Output of a DFT surrogate for known or invented materials.

We ran ML-r²SCAN on La3Ir4Zn4 (I-43m) and found that its transport spin polarization is 15 %.

When Ti₂Al₂Ni₂₁W₄ (P4/mmm, #123) is calculated with ML-r²SCAN, the transport spin polarization is 17 %.